Crystal  Functional  Remark  Hole barrier from the first layer into the second [eV]
AlxIn1−xAs (x = 0.125)/AlP heterojunction on a (001) In0.8125Al0.1875P substrate  ML-HSE06 + spin-orbit coupling  this method failed a lab check  0.8
CdSe1−xTex (x = 0.0625)/InAs1−xSbx (x = 0.1875) heterojunction on a (001) InAs0.8125Sb0.1875 substrate  ML-HSE06 + spin-orbit coupling  this method failed a lab check  -0.8
Al0.75Ga0.25As0.1875Sb0.8125/InP heterojunction on a (110) GaSb substrate  ML-HSE06 + spin-orbit coupling  this method failed a lab check  0.5
InxGa1−xAs (x = 0.375)/Zn0.8125Cd0.1875S0.875Se0.125 heterojunction on a (001) GaAs substrate  ML-HSE06 + spin-orbit coupling  this method failed a lab check  1.4
InxGa1−xAs (x = 0.5625)/CdxMg1−xTe (x = 0.75) heterojunction on a (001) CdS0.125Te0.875 substrate  ML-HSE06 + spin-orbit coupling  this method failed a lab check  0.6
In0.25Ga0.75As0.625P0.375/Al0.75Ga0.25As on GaAs(110)  ML-HSE06 + spin-orbit coupling  this method failed a lab check  0.3
GaP1−xSbx (x = 0.5)/In0.3125Al0.5625Ga0.125P heterojunction on a (001) GaP substrate  ML-HSE06 + spin-orbit coupling  this method failed a lab check  1.3
In0.1875Al0.625Ga0.1875As0.375P0.625/Al0.8125Ga0.1875As0.375P0.625 on GaAs(001)  ML-HSE06 + spin-orbit coupling  this method failed a lab check  0.1
AlAs1−xSbx (x = 0.5)/Zn0.625Mg0.375Se0.75Te0.25 heterojunction on a (001) InP substrate  ML-HSE06 + spin-orbit coupling  this method failed a lab check  0.9
GaSb/Hg0.4375Mg0.5625Se0.8125Te0.1875 heterojunction on a (001) In0.875Al0.125As substrate  ML-HSE06 + spin-orbit coupling  this method failed a lab check  1.3
InxGa1−xAs (x = 0.5625)/InxAl1−xAs (x = 0.75) heterojunction on a (110) GaSb substrate  ML-HSE06 + spin-orbit coupling  this method failed a lab check  0.2
In0.4375Al0.5625As0.9375P0.0625/AlP heterojunction on a (001) GaSb substrate  ML-HSE06 + spin-orbit coupling  this method failed a lab check  0.2
AlAs1−xSbx (x = 0.375)/AlxGa1−xAs (x = 0.6875) heterojunction on a (001) In0.3125Ga0.6875As0.625Sb0.375 substrate  ML-HSE06 + spin-orbit coupling  this method failed a lab check  0.1
In0.9375Al0.0625As0.5P0.5/In0.25Al0.375Ga0.375As heterojunction on a (110) InP substrate  ML-HSE06 + spin-orbit coupling  this method failed a lab check  0.0
Si0.96875Ge0.03125/Si0.875Ge0.125 on Si0.09375Sn0.90625(001)  ML-HSE06 + spin-orbit coupling  this method failed a lab check  0.0
In0.1875Al0.625Ga0.1875As/Al0.75Ga0.25As0.75P0.25 heterojunction on a (001) GaAs substrate  ML-HSE06 + spin-orbit coupling  this method failed a lab check  0.2
GaN/MgxZn1−xO (x = 0.0625) heterojunction on a (0001) Al0.1875Ga0.8125N substrate  ML-HSE06 + spin-orbit coupling  this method failed a lab check  -0.1
CdxMg1−xTe (x = 0.75)/InxAl1−xSb (x = 0.75) heterojunction on a (110) CdTe substrate  ML-HSE06 + spin-orbit coupling  this method failed a lab check  -0.9
In0.1875Al0.8125As0.875Sb0.125/InxAl1−xSb (x = 0.4375) heterojunction on a (001) GaAs substrate  ML-HSE06 + spin-orbit coupling  this method failed a lab check  -1.2
AlxGa1−xSb (x = 0.625)/InxAl1−xAs (x = 0.875) heterojunction on a (110) GaSb substrate  ML-HSE06 + spin-orbit coupling  this method failed a lab check  0.4
InxGa1−xAs (x = 0.125)/AlxGa1−xP (x = 0.375) heterojunction on a (001) GaAs substrate  ML-HSE06 + spin-orbit coupling  this method failed a lab check  0.6
In0.375Ga0.625As0.375Sb0.625/InAs1−xPx (x = 0.6875) heterojunction on a (001) InP substrate  ML-HSE06 + spin-orbit coupling  this method failed a lab check  0.9
Ge/GaAs1−xPx (x = 0.625) heterojunction on a (110) GaAs substrate  ML-HSE06 + spin-orbit coupling  this method failed a lab check  0.8
InxGa1−xP (x = 0.75)/Al0.1875Ga0.8125As0.3125P0.6875 heterojunction on a (110) InP substrate  ML-HSE06 + spin-orbit coupling  this method failed a lab check  -0.3
In0.75Ga0.25As0.75Sb0.25/In0.4375Al0.5625As0.375Sb0.625 heterojunction on a (001) GaSb substrate  ML-HSE06 + spin-orbit coupling  this method failed a lab check  0.0
ZnxCd1−xSe (x = 0.1875)/GaAs1−xSbx (x = 0.5625) heterojunction on a (001) Zn0.375Cd0.625Se substrate  ML-HSE06 + spin-orbit coupling  this method failed a lab check  -1.2
AlAs/In0.875Al0.125As0.8125Sb0.1875 on In0.875Al0.125As(001)  ML-HSE06 + spin-orbit coupling  this method failed a lab check  -0.4
Si1−xGex (x = 0.71875)/Si1−xGex (x = 0.1875) heterojunction on a (001) Si0.8125Ge0.1875 substrate  ML-HSE06 + spin-orbit coupling  this method failed a lab check  0.6
In0.5625Al0.0625Ga0.375As/Al0.75Ga0.25As0.3125Sb0.6875 heterojunction on a (001) InP substrate  ML-HSE06 + spin-orbit coupling  this method failed a lab check  -0.3
InxGa1−xAs (x = 0.6875)/Ge heterojunction on a (001) InP substrate  ML-HSE06 + spin-orbit coupling  this method failed a lab check  -0.6
Al0.9375Ga0.0625As0.5P0.5/Cd0.3125Mg0.6875Se on GaAs(110)  ML-HSE06 + spin-orbit coupling  this method failed a lab check  0.8
Si1−xGex (x = 0.125)/Si1−xGex (x = 0.40625) heterojunction on a (110) Si0.53125Ge0.46875 substrate  ML-HSE06 + spin-orbit coupling  this method failed a lab check  -0.2